# ML estimates

With ML-r2SCAN with spin–orbit coupling, we obtain for K2TlF3 (C2/m) a spin-splitting energy ΔE (CB) of 0.0 meV.
With ML-r2SCAN with spin–orbit coupling, we obtain for Na2PtO3 (C2/m) a spin-splitting energy ΔE (CB) of 0.0 meV.
With ML-r2SCAN with spin–orbit coupling, we obtain for ordered Ga0.25Al0.75N (Pmn21) a spin-splitting energy ΔE (CB) of 0.0 meV.
Calculations on RaSrTe2 (R-3m) with ML-r2SCAN with spin–orbit coupling yield a spin-splitting energy ΔE (CB) of 0.0 meV.
With ML-r2SCAN with spin–orbit coupling, we obtain for NiAgSF (I41/acd) a spin-splitting energy ΔE (CB) of 0.0 meV.
Calculations on NiGe2SiO7 (P21) with ML-r2SCAN with spin–orbit coupling yield a spin-splitting energy ΔE (CB) of 0.0 meV.
With ML-r2SCAN with spin–orbit coupling, we obtain for FeAgO(SeO4) (P1) a spin-splitting energy ΔE (CB) of 0.4 meV.
Calculations on KNaTiO3 (C2/c) with ML-r2SCAN with spin–orbit coupling yield a spin-splitting energy ΔE (CB) of 0.0 meV.
Calculations on In7SiSb7S8 (P1) with ML-r2SCAN with spin–orbit coupling yield a spin-splitting energy ΔE (CB) of 5.3 meV.
Calculations on KAuBr2Cl2 (C2/c) with ML-r2SCAN with spin–orbit coupling yield a spin-splitting energy ΔE (CB) of 0.0 meV.
With ML-r2SCAN with spin–orbit coupling, we obtain for Sn4O3Se (P2/c) a spin-splitting energy ΔE (CB) of 0.0 meV.
Calculations on Cs3BeAlHf2O8 (P21212) with ML-r2SCAN with spin–orbit coupling yield a spin-splitting energy ΔE (CB) of 0.1 meV.
With ML-r2SCAN with spin–orbit coupling, we obtain for Y3ZnGePdO9 (C2/c) a spin-splitting energy ΔE (CB) of 0.0 meV.
With ML-r2SCAN with spin–orbit coupling, we obtain for Au2TiTe3 (C2/m) a spin-splitting energy ΔE (CB) of 0.0 meV.
With ML-r2SCAN with spin–orbit coupling, we obtain for La4O4BrCl3 (P4mm) a spin-splitting energy ΔE (CB) of 0.0 meV.
With ML-r2SCAN with spin–orbit coupling, we obtain for Cs2As3 (Fmmm) a spin-splitting energy ΔE (CB) of 0.0 meV.